Output of a DFT surrogate for possibly hypothetical materials (not simulated directly)

Task: estimate the ML-r2SCAN+rVV10 result for amorphous Ti32Si26Ga24Al18 oxide (remark: a learned potential made the glass).
Answer: volumetric mass density 3.47 g/cm^3

Q: What does ML-r2SCAN with hybrid band edges give for 4H-SiC covered by amorphous Nb0.8Ti0.2O2.4 (remark: a learned potential made the glass; this method failed a lab check)?
A: The CBO (Nb0.8Ti0.2O2.4 minus 4H-SiC) is -0.20 eV.